Estimates for ideal, clean interfaces

TiRu (111) [Pm-3m] grown on OsAl2 (001) [I4/mmm] was studied in surrogate r²SCAN+rVV10 (remark: this method failed a lab check: work of separation), where its interface separation energy equals 4.15 J/m².
Pm-3m BaMoO3(110) on Ccce AuSn4(001) was studied in surrogate r²SCAN+rVV10, where its interface separation energy equals 0.8 J/m².
Within surrogate r²SCAN+rVV10, YNbO4 (010) [C2/c] grown on TiO2 (101) [I4_1/amd] is found to have an interface separation energy of 0.5 J/m².
Within surrogate r²SCAN+rVV10, Al(001) on TiAl-ended Ti3AlN(111) (antiperovskite structure) (remark: this method has passed no lab check, and failed one on pairs that react) is found to have a work of interfacial separation per unit area of 3.24 J/m².